Output of a DFT surrogate for real and hypothetical materials.

PdTa6C3Se6 [P-31m, no. 162], (0001) surface plane by an ML model of the study of adsorption in HSE06 (starting from r2SCAN's structures) -> adsorption energy of H by HSE06 0.36 eV
IrNi2Sn2 [Pnma, no. 62], (001) surface plane by ML-DFT (r2SCAN) -> adsorption energy of O by r2SCAN 0.59 eV
NdCuAsPd2Rh [P3m1], (10-10) surface by ML-BEEF-vdW, on RPBE's structures -> adsorption energy of H by BEEF-vdW -0.48 eV
CeFe4Mg8 [I4/mmm, no. 139], (105) surface plane by ML-RPBE -> adsorption energy of Cl by RPBE -2.12 eV
Fe5Ga6 [Immm, no. 71], (123) surface plane by an ML model of the study of adsorption in HSE06 (starting from r2SCAN's structures) -> adsorption energy of O by HSE06 -0.16 eV
MgSnO3 [R-3, no. 148], (01-12) surface plane by ML-DFT (r2SCAN) -> adsorption energy of F by r2SCAN 0.50 eV
RuWSi2 [P21, no. 4], (100) surface plane by an ML model of the study of adsorption in HSE06 (starting from r2SCAN's structures) -> adsorption energy of O by HSE06 -0.51 eV
Ti8In5Ga15 [P4mm], (110) surface by ML-RPBE -> adsorption energy of H by RPBE -0.28 eV
CoPt3 [Pm-3m, no. 221], (110) surface plane by an ML model of the study of adsorption in HSE06+D4 (starting from r2SCAN's structures) -> adsorption energy of H by HSE06+D4 -0.69 eV
SrCu9Al4 [I4/mcm, no. 140], (301) surface plane by ML-RPBE -> adsorption energy of CO by RPBE -0.95 eV
AlGa3 [Pm-3m], (111) surface by an ML model of the study of adsorption in HSE06+D4 (starting from r2SCAN's structures) -> adsorption energy of H by HSE06+D4 0.16 eV
Y4IrSeS2 [P2/m, no. 10], (132) surface plane by ML-RPBE -> adsorption energy of OH by RPBE -1.59 eV
NiPt2Sb4 [C2/m, no. 12], (20-1) surface plane by an ML model of the study of adsorption in HSE06 (starting from r2SCAN+rVV10's structures) -> adsorption energy of S by HSE06 0.06 eV
Sr2RuAuN [P4/mmm, no. 123], (110) surface plane by ML-DFT (r2SCAN) -> adsorption energy of OH by r2SCAN -1.79 eV
Ti3HAl4 [P4/mmm, no. 123], (104) surface plane by an ML model of the study of adsorption in HSE06+D4 (starting from r2SCAN's structures) -> adsorption energy of N by HSE06+D4 -2.51 eV
Ga2HfTaN5 [P63mc], (21-30) surface by an ML model of the study of adsorption in HSE06 (starting from r2SCAN's structures) -> adsorption energy of H by HSE06 -0.70 eV
ThTi6N2 [I4/mmm, no. 139], (112) surface plane by ML-RPBE -> adsorption energy of C by RPBE 0.15 eV
MgNbGe [Cm, no. 8], (001) surface plane by an ML model of the study of adsorption in HSE06 (starting from r2SCAN's structures) -> adsorption energy of H by HSE06 -0.41 eV
KTcAs [P4/nmm, no. 129], (001) surface plane by ML-RPBE -> adsorption energy of H by RPBE 0.15 eV
NiTi2Mo14S31 [P1], (001) surface by ML-RPBE -> adsorption energy of N by RPBE 1.30 eV
Hf3Cr3C [Fd-3m, no. 227], (331) surface plane by ML-RPBE -> adsorption energy of H by RPBE -1.07 eV
PtSb [I4/mmm], (103) surface by ML-RPBE -> adsorption energy of CO by RPBE -0.69 eV
Mg3PdCu2 [P-3m1, no. 164], (01-12) surface plane by an ML model of the study of adsorption in HSE06+D4 (starting from r2SCAN's structures) -> adsorption energy of H by HSE06+D4 -0.46 eV
ScNbFe3Ge [P63mc, no. 186], (11-20) surface plane by an ML model of the study of adsorption in HSE06 (starting from r2SCAN's structures) -> adsorption energy of C by HSE06 1.29 eV
Ag6Au2Sb [Immm], (100) surface by an ML model of the study of adsorption in HSE06+D4 (starting from r2SCAN's structures) -> adsorption energy of CO by HSE06+D4 -0.45 eV
Ta4GeP [P4/mcc, no. 124], (310) surface plane by an ML model of the study of adsorption in HSE06+D4 (starting from r2SCAN's structures) -> adsorption energy of Cl by HSE06+D4 -2.70 eV
Pd2AgB [R-3m, no. 166], (01-12) surface plane by ML-BEEF-vdW, on RPBE's structures -> adsorption energy of O by BEEF-vdW -0.08 eV
La2AlGe2 [Immm], (121) surface by ML-RPBE -> adsorption energy of C by RPBE 2.48 eV
CsNaNpCl6 [P-31c], (11-21) surface by ML-RPBE -> adsorption energy of O by RPBE 1.78 eV
ScZr2Pd2 [P4/mbm, no. 127], (221) surface plane by ML-RPBE -> adsorption energy of H by RPBE -0.91 eV
Na2Sr6Ir [Fm-3m], (110) surface by ML-BEEF-vdW, on RPBE's structures -> adsorption energy of H by BEEF-vdW -0.52 eV
Ge3MoN3 [P21/c], (10-4) surface by an ML model of the study of adsorption in HSE06+D4 (starting from r2SCAN's structures) -> adsorption energy of O by HSE06+D4 -0.17 eV